Machine-learning estimates for real and hypothetical materials (not calculations).

ML-DFT-HSE06 gives B2H4O6Sr (space group #15) a sub-gap reflectivity R of 0.0531.